Values estimated by a neural network for possibly hypothetical materials (not calculations):

We ran ML-r²SCAN+rVV10 on Co(0001)/Li2O(111) (remark: this method failed a lab check) and found that its work of separation is 0.7 J/m².
When a Rh_O center in TlHCO2 in No. 52 is calculated with ML-DD-RSH-CAM (remark: further charges may be stable), the transition level above valence band (+1/0) is 2.6 eV.
When glassy Te0.6Si0.16S0.16Ge0.08 is calculated with ML-r²SCAN+rVV10 (remark: a learned potential made the glass), the density is 4.5 g/cm³.
We ran ML-HSE06 + spin-orbit coupling on the GaAsP (P fraction 0.0625)/HgMgS (Hg fraction 0.0625) heterojunction on GaAs(001) (remark: this method failed a lab check) and found that its hole barrier from the first layer into the second is 2.2 eV.
When intermetallic Hf2TaAl(110) in No. 123 is calculated with an ML model of the study of adsorption in HSE06+D4 (starting from r²SCAN's structures), the adsorption energy of H by HSE06+D4 is -1.3 eV.
When C on As's site in MgSiAs2 in I-42d (in the growth that favours it most) is calculated with ML-r²SCAN with HSE06 band edges (remark: further charges may be stable), the formation energy with Fermi level in mid gap is 2.2 eV.
We ran ML-r²SCAN+rVV10 on I4_1/amd Sn(100) grown on I4_1/amd YVO4(100) (remark: this method failed a lab check) and found that its work of separation is 0.5 J/m².
We ran ML-r²SCAN on intermetallic LaAuNi4 in No. 187 and found that its formation energy is -0.3 eV/atom.
We ran ML-HSE06 + spin-orbit coupling on the AlGaN (Al fraction 0.5)/In0.3125Al0.1875Ga0.5N heterojunction on GaN(0001) (remark: this method failed a lab check) and found that its electron barrier from the first layer into the second is -1.2 eV.
We ran ML-r²SCAN+rVV10 with HSE06 band edges on the I4/mcm Ta2Ni(211)/R-3c Al2O3(0001) interface (remark: this method failed a lab check) and found that its electron barrier is 3.9 eV.
When Cs(H3VO4)(H2VO4) in P21/c is calculated with ML-r²SCAN, the shear modulus is 9 GPa.
When Ti4V6Co10Ni15Ag10 in Cm is calculated with ML-r²SCAN, the plasma frequency is 2.2 eV.
When CaVZnCuF9 in No. 2 is calculated with ML-r²SCAN+U, the electron effective mass is 15 m_e.
When NbPd3Te in Pmmm is calculated with ML-r²SCAN, the plasma frequency is 3.8 eV.
We ran ML-r²SCAN on the (100) surface of Ta3Pt4 in I4/mmm and found that its surface energy is 2.5 J/m2.
We ran ML-r²SCAN+D3 on glassy Sb0.4S0.37Ge0.23 (remark: a learned potential made the glass) and found that its formation energy is -0.1 eV/atom.
We ran ML-r²SCAN on Ba10ZrTa16GeO52 in No. 1 and found that its shear modulus is 54 GPa.
We ran ML-r²SCAN on crystalline Ti3ScN4 in contact with Al2O3 (remark: a learned potential made the glass) and found that its unrelaxed work of separation is 1.2 J/m².
When MnTl12Sn3PS16 in No. 12 is calculated with ML-r²SCAN, the electronic permittivity by r2SCAN is 9.
We ran ML-r²SCAN on the Ti5Si3/In2AsP(110) contact and found that its interface energy is 0.4 J/m².
We ran ML-r²SCAN, from the Fermi surface on Mg2CrGaCoNi14 in No. 3 and found that its mean plasma frequency is 2.9 eV.
When β-AlGaO3/β-Ga2O3 on β-Al0.5In0.25Ga1.25O3(−201) is calculated with an ML model of a dielectric-dependent hybrid + spin-orbit coupling (remark: this method failed a lab check), the electron barrier from the first layer into the second is -0.8 eV.
When Pnma Sr2Ge(001)/R-3m B(10-11) is calculated with ML-r²SCAN+rVV10 with HSE06 band edges, the valence offset (film less substrate) is 0.2 eV.
When the ZnTe/ZnMgTe (Zn fraction 0.75) heterojunction on CdTe(001) is calculated with ML-HSE06 + spin-orbit coupling (remark: this method failed a lab check), the hole barrier from the first layer into the second is 0.2 eV.